Estimates for ideal, clean interfaces

crystal & method & remark & W$_{sep}$ [J m-2] \\
\hline
Ti$_{8}$C$_{5}$(01$\bar{1}$5) on Ti$_{2}$AlN(0001) & estimated r2SCAN+rVV10 & - & 3.17 \\
YIr$_{2}$(111) on NbTe$_{4}$(111) & estimated r2SCAN+rVV10 & - & 2.67 \\
fcc Co(110) on TbPO$_{4}$(100) & estimated r2SCAN+rVV10 & this method failed a lab check: work of separation & 1.06 \\
P63/mmc RhTe(10-11) on R-3m Bi4Te3(10-14) & estimated r2SCAN+rVV10 & this method failed a lab check: work of separation & 1.35 \\
WC(10$\bar{1}$0) on tetragonal PbTiO$_{3}$(210) & estimated r2SCAN+rVV10 & this method failed a lab check: work of separation & 1.48 \\
Cs(110) on LaYO$_{3}$(100) & estimated r2SCAN+rVV10 & this method failed a lab check: work of separation & 0.34 \\
HoNiSb(110) on monoclinic Ga$_{2}$O$_{3}$(100) & estimated r2SCAN+rVV10 & - & 0.95 \\
HfSiO$_{4}$(100) on ZnCl$_{2}$(010) & estimated r2SCAN+rVV10 & - & 0.88 \\
Pd$_{2}$Si(11$\bar{2}$1) on Rh(111) & estimated r2SCAN+rVV10 & - & 4.16 \\
Ti$_{3}$InN(100) on Ga$_{2}$Te$_{5}$(121) & estimated r2SCAN+rVV10 & this method failed a lab check: work of separation & 2.56 \\
Nd(0001) on 4H SiC(0001)A & estimated r2SCAN+rVV10 & this method failed a lab check: work of separation & 4.17 \\
hexagonal La(0001) on BiCuS$_{2}$(001) & estimated r2SCAN+rVV10 & this method failed a lab check: work of separation & 3.09 \\